a-Si$_{0.8}$La$_{0.11}$Sr$_{0.09}$O$_{1.855}$ | ML-r²SCAN+rVV10 (remark: a learned potential made the glass) | Young's modulus (Y): 65 GPa
amorphous Mo$_{68}$Ni$_{32}$ alloy | ML-r2SCAN meta-GGA (remark: a learned potential made the glass; the modulus is about 15% above a fully relaxed glass's) | Young's modulus (Y): 169 GPa
amorphous Zn48In34Ga18 oxide | ML-r²SCAN+rVV10 (remark: a learned potential made the glass) | Young's modulus (Y): 100 GPa
a-La$_{0.36}$Al$_{0.29}$Ti$_{0.22}$Ga$_{0.13}$O$_{1.61}$ | ML-r²SCAN+rVV10 (remark: a learned potential made the glass) | Young's modulus (Y): 98 GPa
a-Fe$_{75}$Ge$_{5}$H$_{14}$N$_{6}$ (density 2.751 g/cm³) | ML-r²SCAN+rVV10 (remark: a learned potential made the glass) | Young's modulus (Y): 224 GPa
amorphous Co34C48P18 | ML-r2SCAN meta-GGA (remark: a learned potential made the glass; the modulus is about 15% above a fully relaxed glass's) | Young's modulus (Y): 148 GPa
a-Y$_{0.74}$Pb$_{0.15}$Ga$_{0.11}$O$_{1.425}$ | ML-r²SCAN+rVV10 (remark: a learned potential made the glass) | Young's modulus (Y): 90 GPa
a-B$_{43}$Ni$_{35}$Zr$_{22}$ | ML-r2SCAN meta-GGA (remark: a learned potential made the glass; the modulus is about 15% above a fully relaxed glass's) | Young's modulus (Y): 187 GPa
a-Al$_{95}$H$_{5}$ (density 2.406 g/cm³) | ML-r²SCAN+rVV10 (remark: a learned potential made the glass) | Young's modulus (Y): 104 GPa
amorphous Bi93Zr7 oxynitride with 82% N | ML-r²SCAN+rVV10 (remark: a learned potential made the glass) | Young's modulus (Y): 42.1 GPa
a-Ga$_{31}$Ge$_{31}$S$_{10}$Te$_{28}$ | ML-r²SCAN+rVV10 (remark: a learned potential made the glass) | Young's modulus (Y): 50.1 GPa
a-La$_{0.54}$Zr$_{0.46}$O$_{x}$N$_{y}$ (N/(N+O) = 0.15) | ML-r²SCAN+rVV10 (remark: a learned potential made the glass) | Young's modulus (Y): 97 GPa
a-As$_{28}$Ge$_{50}$P$_{22}$ | ML-r²SCAN+rVV10 (remark: a learned potential made the glass) | Young's modulus (Y): 61 GPa
a-Sn$_{0.68}$In$_{0.15}$Zn$_{0.1}$Si$_{0.07}$O$_{1.825}$ | ML-r²SCAN+rVV10 (remark: a learned potential made the glass) | Young's modulus (Y): 118 GPa
a-Zr$_{0.41}$La$_{0.39}$Hf$_{0.2}$O$_{x}$N$_{y}$ (N/(N+O) = 0.43) | ML-r²SCAN+rVV10 (remark: a learned potential made the glass) | Young's modulus (Y): 108 GPa
a-Ag$_{10}$Te$_{85}$Ti$_{5}$ | ML-r²SCAN+rVV10 (remark: a learned potential made the glass) | Young's modulus (Y): 24.8 GPa
a-Hf$_{0.96}$Al$_{0.04}$O$_{1.98}$ | ML-r²SCAN+rVV10 (remark: a learned potential made the glass) | Young's modulus (Y): 153 GPa
amorphous Nb56Ti44 oxide | ML-r²SCAN+rVV10 (remark: a learned potential made the glass) | Young's modulus (Y): 87 GPa
a-In$_{0.49}$Sn$_{0.34}$Ga$_{0.1}$Zn$_{0.07}$O$_{1.635}$ | ML-r²SCAN+rVV10 (remark: a learned potential made the glass) | Young's modulus (Y): 115 GPa
a-As$_{4}$Se$_{35}$Te$_{61}$ | ML-r²SCAN+rVV10 (remark: a learned potential made the glass) | Young's modulus (Y): 17.4 GPa
amorphous Sn79In17Ga4 oxide | ML-r²SCAN+rVV10 (remark: a learned potential made the glass) | Young's modulus (Y): 126 GPa
a-As$_{27}$In$_{19}$Se$_{54}$ | ML-r²SCAN+rVV10 (remark: a learned potential made the glass) | Young's modulus (Y): 24.4 GPa
a-B$_{8}$H$_{15}$Si$_{14}$Ti$_{63}$ (density 1.778 g/cm³) | ML-r²SCAN+rVV10 (remark: a learned potential made the glass) | Young's modulus (Y): 117 GPa
a-Ge$_{21}$P$_{15}$Si$_{8}$Te$_{56}$ | ML-r²SCAN+rVV10 (remark: a learned potential made the glass) | Young's modulus (Y): 23.4 GPa
a-Al$_{0.32}$K$_{0.31}$Si$_{0.21}$Y$_{0.16}$O$_{1.295}$ | ML-r²SCAN+rVV10 (remark: a learned potential made the glass) | Young's modulus (Y): 60 GPa
a-Bi$_{0.55}$Si$_{0.45}$O$_{1.725}$ | ML-r²SCAN+rVV10 (remark: a learned potential made the glass) | Young's modulus (Y): 55 GPa
a-As$_{31}$Ge$_{33}$Te$_{36}$ | ML-r²SCAN+rVV10 (remark: a learned potential made the glass) | Young's modulus (Y): 28.6 GPa
a-W$_{0.37}$Si$_{0.37}$Ge$_{0.26}$O$_{2.37}$ | ML-r²SCAN+rVV10 (remark: a learned potential made the glass) | Young's modulus (Y): 42.3 GPa
amorphous Si77W23 oxynitride with 83% N | ML-r²SCAN+rVV10 (remark: a learned potential made the glass) | Young's modulus (Y): 195 GPa
a-Al$_{0.78}$W$_{0.09}$Hf$_{0.08}$La$_{0.05}$O$_{1.675}$ | ML-r²SCAN+rVV10 (remark: a learned potential made the glass) | Young's modulus (Y): 133 GPa
a-Ta$_{0.81}$Ti$_{0.19}$O$_{2.405}$ | ML-r²SCAN+rVV10 (remark: a learned potential made the glass) | Young's modulus (Y): 95 GPa
a-Ta$_{0.81}$Pb$_{0.19}$O$_{2.215}$ | ML-r²SCAN+rVV10 (remark: a learned potential made the glass) | Young's modulus (Y): 72 GPa